# ML estimates (not first-principles results)

a-Zn-Si-W-Ta-O (cation ratio Zn:Si:W:Ta = 42:29:25:4) by ML-r2SCAN+rVV10 (remark: a learned potential made the glass) → energy of formation -2.30 eV per atom